ML-hybrid DFT (HSE06) gives triclinic Sr2TiO2(SeO4) (P-1) an ε_inf of 3.7.
ML-r2SCAN and PBEsol+U predicts that rhombohedral Mg2DyCr3Se8 (R-3m) has an ε_inf of 9.
ML-r2SCAN+U and HSE06 predicts that trigonal FePdSeO6 (P-31c) has an ε_inf of 6.6.
ML-DFT (r2SCAN) gives monoclinic MgAl2HfN4 (P21) an ε_inf of 4.9.
ML-hybrid DFT (HSE06) gives monoclinic SiGe(PO4)2 (C2/c) an ε_inf of 2.8.
ML-r2SCAN and HSE06 gives monoclinic CaPtN3 (C2/m) an ε_inf of 7.2.
ML-DFT (r2SCAN) predicts that orthorhombic InSbSe (Pbam) has an ε_inf of 10.
ML-hybrid DFT (HSE06) gives triclinic Cu2NiSnO4 (P-1) an ε_inf of 4.8.
ML-DFT (r2SCAN) predicts that cubic AlAsTe (P213) has an ε_inf of 16.
ML-r2SCAN and r2SCAN+rVV10 predicts that Sn4Ge4Se6SO (P-1) has an ε_inf of 12.
ML-hybrid DFT (HSE06) predicts that triclinic BaLa6O4(NbO4)4 (P-1) has an ε_inf of 4.2.
ML-hybrid DFT (HSE06) predicts that cubic CdCu3Ti4O12 (Im-3) has an ε_inf of 6.1.
ML-r2SCAN and r2SCAN+rVV10 gives cubic rubidium bromide (Fm-3m) an ε_inf of 2.4.
ML-DFT (r2SCAN) predicts that Li3Sr2US6 (C2/m) has a r2SCAN high-frequency relative permittivity of 5.0.
ML-hybrid DFT (HSE06) gives trigonal YV7O19 (P321) an ε_inf of 3.7.
ML-r2SCAN and r2SCAN+rVV10 gives orthorhombic NaBaPS4 (Pnma) an ε_inf of 4.1.
ML-DFT (r2SCAN) gives RbAlTi2O6 (C2/m) a r2SCAN high-frequency relative permittivity of 3.6.
ML-hybrid DFT (HSE06) predicts that monoclinic Na2MgHf2S6 (C2/m) has an ε_inf of 5.2.
ML-hybrid DFT (HSE06) gives monoclinic Na2VO3 (C2/m) an ε_inf of 3.7.
ML-DFT (r2SCAN) gives tetragonal gadolinium orthovanadate (I41/a) a r2SCAN high-frequency relative permittivity of 4.7.
ML-DFT (r2SCAN) predicts that tetragonal La2Hf2O5Se2 (I4/mmm) has an ε_inf of 5.2.
ML-DFT (r2SCAN) predicts that tetragonal Hf2Ni2AlSb (I-42d) has a r2SCAN high-frequency relative permittivity of 20.
ML-DFT (r2SCAN) predicts that MnH2C6O4S (C2/c) has a r2SCAN high-frequency relative permittivity of 3.2.
ML-DFT (r2SCAN) predicts that rhombohedral CrTiV2O10 (R-3) has a r2SCAN high-frequency relative permittivity of 5.1.